A fitted model's guesses for possibly hypothetical materials (not simulated directly).

Calculations on amorphous Si81P14B5 oxide with ML-r²SCAN (remark: a learned potential made the glass) yield a static k value of 3.90.
Calculations on a (100)-oriented KCaNi$_{4}$P$_{4}$ surface (P4/mmm) with ML-r²SCAN+rVV10 yield an E$_{surf}$ of 1.08 J m⁻².
Calculations on I4/mmm In(101) on P63/mmc Ru(10-10) with ML-r²SCAN+rVV10 (remark: this method failed a lab check) yield an interfacial work of separation of 3.29 J m⁻².
With ML-r²SCAN with HSE06 band edges, we obtain for CoSi/AlN(0001) (remark: this method failed a lab check) an n-SBH of 2.49 eV.
Calculations on Vac$_{\mathrm{Se}}$ in AgInZrSe$_{3}$ (P2$_{1}$/m) with an ML model of the study of a defect (r²SCAN+rVV10, against HSE06's band edges) (remark: further charges may be stable) yield a mid-gap defect formation energy in the most favourable chemical-potential limit of 1.75 eV.
With ML-r²SCAN+U, we obtain for Sr$_{5}$PbNb$_{36}$O$_{96}$ (Pm) an estimated band gap of 2.60 eV.
Calculations on Ba$_{\mathrm{Ag}}$ in BaAg$_{2}$GeS$_{4}$ (P3$_{1}$21) with ML-r²SCAN with HSE06 band edges (remark: further charges may be stable) yield a transition level ε(+1/0) measured from the VBM of 2.14 eV.
Calculations on the In_Mg–Mg_In double antisite in Ca$_{2}$MgIn$_{3}$ (Fmmm) (charge: 0) with ML-r²SCAN yield a formation energy of a pair of neighbouring anti-site defects of 0.34 eV.
With ML-r²SCAN with HSE06 band edges, we obtain for Mo/diamond(001) (remark: this method failed a lab check) an n-SBH of 4.15 eV.
With ML-r²SCAN, we obtain for Nd$_{5}$Ge$_{3}$C (P2$_{1}$) a modulus of rigidity of 34.1 GPa.
Calculations on Zn3Si2P2Se4 (I-42d) with ML-r²SCAN yield a hole effective mass of 0.72 m₀.
Calculations on a Zr$_{3}$Sc gate electrode on SiO$_{2}$ with ML-r²SCAN (remark: a learned potential made the glass) yield an unrelaxed work of adhesion of 3.39 J m⁻².
Calculations on the Ba$_{0.5}$Sr$_{0.5}$Hf$_{0.25}$Sn$_{0.75}$O$_{3}$/CaHfO$_{3}$ heterojunction, coherently strained to (001)-oriented SrHfO$_{3}$ with an ML model of a dielectric-dependent hybrid + SOC (remark: this method failed a lab check) yield a barrier height for holes going from Ba$_{0.5}$Sr$_{0.5}$Hf$_{0.25}$Sn$_{0.75}$O$_{3}$ to CaHfO$_{3}$ of -0.21 eV.
Calculations on Ti and Zr on each other's sites in Ba4Zr3TiO12 (I4mm) (charge: 0) with ML-r²SCAN yield a formation energy of a pair of neighbouring anti-site defects of -0.12 eV.
Calculations on a (110)-oriented AlAs$_{5}$ surface (Pbam) with ML-r²SCAN+rVV10 yield an E$_{surf}$ of 0.34 J m⁻².
With ML-r²SCAN+rVV10, we obtain for C2/m Ni3Sn4(001) on C2/c MgGeO3(010) (remark: this method failed a lab check) an interfacial work of separation of 0.66 J m⁻².
Calculations on Cs$_{5}$K$_{3}$Cl$_{8}$ (R$\bar{3}$m) with ML-HSE yield an estimated band gap of 6.27 eV.
Calculations on AlNSeBr$_{3}$ (P2$_{1}$/c) with ML-r²SCAN+rVV10 yield a hole effective mass of 4.4 m₀.
Calculations on Co$_{3}$Sn$_{4}$ (C2/m) with ML-PBEsol + SOC yield a resistivity ρ at 300 K of 49 μΩ-cm.
Calculations on Ca$_{2}$ScWO$_{6}$ (P1) with ML-r²SCAN+U yield an E$_{form}$ of -3.16 eV per atom.
With ML-r²SCAN+rVV10, we obtain for gallium(III) telluride (I4mm) a K$_{0}$ of 21.3 GPa.
With an ML model of the study of adsorption in HSE06 (starting from r²SCAN's structures), we obtain for a (001)-oriented Hf$_{2}$Zr$_{7}$As$_{7}$Se surface (P$\bar{4}$m2) an adsorption energy E$_{ads}$ of OH calculated with the HSE06 hybrid functional of -0.09 eV.
With ML-r²SCAN, we obtain for La5ZnIn4 (P4/mmm) a modulus of rigidity of 22.6 GPa.
Calculations on the TiSe$_{2}$/1L-HfSe$_{2}$ contact with ML-r²SCAN+rVV10 with HSE06 band edges (remark: this method failed a lab check) yield an n-SBH of 0.66 eV.
With ML-r²SCAN, we obtain for Ca2MnAs2 (Ibam) an E$_{form}$ of -1.17 eV per atom.
Calculations on strontium orthoplumbate (Pbam) (temperature: 300) with ML-r²SCAN+rVV10 yield a κ$_{L}$ (avg., isotopically pure, 300 K, r2SCAN-BTE) of 7.2 W/m-K.
Calculations on RbTiTe2 (C2/c) with ML-HSE06 with spin-orbit coupling where it matters, averaged at 300 K, over all directions yield a direction-averaged hole mass from HSE06 of 5.8 m₀.
With ML-r²SCAN+U, we obtain for a (021)-oriented K$_{2}$ZnNb$_{2}$O$_{7}$ surface (C2/c) an E$_{surf}$ of 0.60 J m⁻².
With ML-r²SCAN+rVV10, we obtain for monolayer ZrS2 on Ir(111) a rigid work of separation of 1.67 J m⁻².
With ML-r²SCAN, we obtain for 83CaO–17Al$_{2}$O$_{3}$ glass (mol%) (remark: a learned potential made the glass) a static k value of 12.1.
Calculations on Vac$_{\mathrm{N}}$[0] in Mo$_{20}$Ta$_{6}$N$_{27}$ (Fm$\bar{3}$m) (μ_N at the N-rich limit) with ML-r²SCAN yield a ΔE$_{f}$ of 0.23 eV.
Calculations on Cs$_{2}$TeSe$_{3}$ (P$\bar{3}$) with ML-r²SCAN+rVV10 yield an average electron effective mass of 1.37 m₀.